Throughout this document, values are a machine-learned model's estimates of what the named functional would produce, not calculations or measurements. Some random noise has been added.

With ML-estimated r2SCAN, the segregation energy per dopant atom for V5Si3 (relaxed from COD 1539602) on Ge(001) with interstitial vanadium at the interface (remark: an idealized interface) is -3.4 eV.
System: an interstitial Hf atom at the Be/SiGe(001) interface (remark: an idealized interface); functional: ML-estimated r2SCAN; segregation energy (dopant energy at the best interface site minus that inside the semiconductor): -2.9 eV.
For the TaB (relaxed from COD 2310099)/Si(110) heterointerface hosting substitutional S (remark: an idealized interface), the ML-estimated r2SCAN best-site segregation energy is -2.22 eV.
As for an interface between Ti5Si3 and Ge(001) containing one Pt atom in an interstitial position (remark: an idealized interface), the dopant segregation energy (best interface site relative to the semiconductor interior, negative if the interface is preferred) with ML-estimated r2SCAN comes out at about -2.5 eV.
Applied to the Yb3Ge5/Ge(111) interface with substitutional P (remark: an idealized interface), ML-estimated r2SCAN gives the segregation energy as -0.9 eV.
The table lists the ML-estimated r2SCAN interface segregation energy (referenced to the dopant inside the semiconductor, negative if the best interface site attracts it) for Te substituting for Si at the boundary between SiGe(110) and a film of Cr (remark: an idealized interface) as -1.7 eV.
This section concerns one Al atom in an interstitial position at the junction of Tl and Si(001) (remark: an idealized interface), whose energy of segregation (dopant at the optimal interface site minus dopant in the semiconductor) in ML-estimated r2SCAN is about -1.9 eV.
Going by ML-estimated r2SCAN, the interfacial dopant segregation energy for Zn on a host lattice site at the buried interface of Sn-covered Si(001) (remark: an idealized interface) should be -1.9 eV.
Estimated bulk-to-interface segregation energy for the Zn_Si substitutional defect at the boundary between Si(001) and a film of HfSn (remark: an idealized interface) (ML-estimated r2SCAN): -1.79 eV.
Turning to Na at an interstitial site located at the Ge(110)/ZrSi boundary (remark: an idealized interface), the ML-estimated r2SCAN segregation energy amounts to -1.2 eV.
In ML-estimated r2SCAN, the best-site segregation energy (interface minus semiconductor interior) associated with an interstitial Co atom at the boundary between Si(001) and a film of amorphous B0.9Hf0.1O1.55 (remark: an idealized interface; a learned potential made the glass) is -0.38 eV.
For Sb substituting for Si at an interface site in the MoN (rock salt)/Si(110) stack (remark: an idealized interface), the ML-estimated r2SCAN segregation energy per atom (most stable interface position minus a position inside the semiconductor) is -0.5 eV.
As for B at a site normally held by Si located at the SiGe(001)/RhO2 boundary (remark: an idealized interface), the best-site segregation energy (interface minus semiconductor interior) with ML-estimated r2SCAN comes out at -1.76 eV.
With ML-estimated r2SCAN, the solute segregation energy (energy with the dopant at its preferred interface site less that with it in the semiconductor) for the TaRh3/Ge(110) interface with the O_i defect (remark: an idealized interface) is -1.0 eV.
What does ML-estimated r2SCAN give for the best-site segregation energy (interface minus semiconductor interior) of interstitial Cr located at the Ge(111)/ZrSi2 (C49) boundary (remark: an idealized interface)? -3.02 eV.
